SrZn(MoO₄)₂ (R3̄, no. 148) by ML-r²SCAN (remark: without LO-TO splitting) → highest optical phonon frequency at Γ 937 cm^-1
NaAcSiO₄ (Cmcm, no. 63) by ML-r²SCAN (remark: without LO-TO splitting) → highest optical phonon frequency at Γ 971 cm^-1
TiNb₄Se₈ (P6₃/mmc, no. 194) by ML-r²SCAN (remark: without LO-TO splitting) → highest optical phonon frequency at Γ 317 cm^-1
TiZn₂In₂NiO₈ (P1̄, no. 2) by ML-r²SCANh (remark: without LO-TO splitting) → highest optical phonon frequency at Γ 688 cm^-1
MgCoP₂O₇ (P1̄, no. 2) by ML-r²SCAN+U (remark: without LO-TO splitting) → highest optical phonon frequency at Γ 1190 cm^-1
Nb₂VCo (Pm3̄n, no. 223) by ML-r²SCAN (remark: without LO-TO splitting) → highest optical phonon frequency at Γ 310 cm^-1
Pb₄Zr₃TcO₁₂ (R3m, no. 160) by ML-HSE06 (remark: without LO-TO splitting) → highest optical phonon frequency at Γ 804 cm^-1
Be₉SiSn₂B₂As₂₆ (C2/m, no. 12) by ML-r²SCAN (remark: without LO-TO splitting) → highest optical phonon frequency at Γ 717 cm^-1
Li₆O₂(O₂) (P3₁12, no. 151) by ML-r²SCAN+rVV10 (remark: without LO-TO splitting) → highest optical phonon frequency at Γ 771 cm^-1
ZrCuAg₂Se₃ (R3̄, no. 148) by ML-r²SCAN+rVV10 (remark: without LO-TO splitting) → highest optical phonon frequency at Γ 225 cm^-1
ScVO₃ (R3̄, no. 148) by ML-r²SCAN+U (remark: without LO-TO splitting) → highest optical phonon frequency at Γ 653 cm^-1
Cs₂TaTi₂NbO₁₀ (P2₁/c, no. 14) by ML-r²SCANh (remark: without LO-TO splitting) → highest optical phonon frequency at Γ 976 cm^-1
BeCu2GeTe3S2 (P212121) by ML-r²SCAN+rVV10 (remark: without LO-TO splitting) → highest optical phonon frequency at Γ 529 cm^-1
LaGa(PS₄)₂ (P3̄, no. 147) by ML-r²SCAN (remark: without LO-TO splitting) → highest optical phonon frequency at Γ 582 cm^-1
LiY₂OsO₆ (P2₁/c, no. 14) by ML-HSE06 (remark: without LO-TO splitting) → highest optical phonon frequency at Γ 737 cm^-1
TeO3 (R-3) by ML-r²SCAN+rVV10 (remark: without LO-TO splitting) → highest optical phonon frequency at Γ 809 cm^-1
SrCdTi2O6 (Fm-3m) by ML-HSE06 (remark: without LO-TO splitting) → highest optical phonon frequency at Γ 805 cm^-1
Sc₂ZrGe₃ (Pnma, no. 62) by ML-r²SCAN (remark: without LO-TO splitting) → highest optical phonon frequency at Γ 274 cm^-1
Li₅GaS₄ (P2₁/m, no. 11) by ML-r²SCAN (remark: without LO-TO splitting) → highest optical phonon frequency at Γ 447 cm^-1
Ca₂Mg₂Ta₅Ag₃O₁₈ (Pbcn, no. 60) by ML-r²SCAN (remark: without LO-TO splitting) → highest optical phonon frequency at Γ 888 cm^-1
SrCaSn2Ge2Te6 (Immm) by ML-r²SCAN+rVV10 (remark: without LO-TO splitting) → highest optical phonon frequency at Γ 191 cm^-1
Mg₂Ga₂Se₂S₃ (P1, no. 1) by ML-r²SCAN+rVV10 (remark: without LO-TO splitting) → highest optical phonon frequency at Γ 388 cm^-1
Na₂Cr₂AgMo₃O₁₆ (R3̄, no. 148) by ML-r²SCAN+U (remark: without LO-TO splitting) → highest optical phonon frequency at Γ 1004 cm^-1
YSi2Ag2B2O9 (I-4) by ML-r²SCAN+U (remark: without LO-TO splitting) → highest optical phonon frequency at Γ 1126 cm^-1
CaY₃Sb₃Te₇ (Pm3̄m, no. 221) by ML-r²SCAN+rVV10 (remark: without LO-TO splitting) → highest optical phonon frequency at Γ 183 cm^-1
Cu₂ZnGeSe₄ (I4̄, no. 82) by ML-r²SCAN+rVV10 (remark: without LO-TO splitting) → highest optical phonon frequency at Γ 258 cm^-1
YMoO₄Br (I4̄m2, no. 119) by ML-r²SCAN (remark: without LO-TO splitting) → highest optical phonon frequency at Γ 966 cm^-1
Zr₂SiS₂ (P4/nmm, no. 129) by ML-r²SCAN (remark: without LO-TO splitting) → highest optical phonon frequency at Γ 381 cm^-1
La₃Sc₃Ga₂Co₂S₁₄ (P2₁/c, no. 14) by ML-r²SCAN+rVV10 (remark: without LO-TO splitting) → highest optical phonon frequency at Γ 403 cm^-1
SrMoF₆ (P1̄, no. 2) by ML-r²SCAN+U (remark: without LO-TO splitting) → highest optical phonon frequency at Γ 616 cm^-1
Cu₂TiO₃ (Cmc2₁, no. 36) by ML-r²SCAN (remark: without LO-TO splitting) → highest optical phonon frequency at Γ 793 cm^-1
Pu₂Tl₄MoSe₂S₆ (P2₁/m, no. 11) by ML-r²SCAN+rVV10 (remark: without LO-TO splitting) → highest optical phonon frequency at Γ 356 cm^-1